Neural-network predictions for known or invented materials:

We ran ML-r2SCAN+rVV10 on tetragonal AgAl$_5$Te$_8$ (silver aluminum telluride) in P$\bar{4}$2m, #111 and found that its estimated rate of change of the minimum vertical gap with the natural logarithm of volume is 0.38 eV.
When monoclinic Rb$_2$Ge$_2$O$_5$ in C2, #5 is calculated with ML-DFT (r2SCAN), the estimated rate of change of the minimum vertical gap with the natural logarithm of volume is -2.33 eV.
We ran ML-r2SCAN+rVV10 on triclinic C$_6$H$_4$BCl$_3$O$_2$ in P$\bar{1}$, #2 and found that its estimated rate of change of the minimum vertical gap with the natural logarithm of volume is 1.30 eV.
We ran ML-DFT (r2SCAN) on orthorhombic LaO$_5$P in Pnma, #62 and found that its estimated rate of change of the minimum vertical gap with the natural logarithm of volume is -1.63 eV.